Predictions of a model fitted to DFT for real and hypothetical materials (not calculations):

With ML-r²SCAN+rVV10 with HSE06 band edges, we obtain for SrF₂(111) [Fm-3m]/Ca₃SnO(100) [Pm-3m] an electron barrier from Ca₃SnO into SrF₂ of 0.6 eV.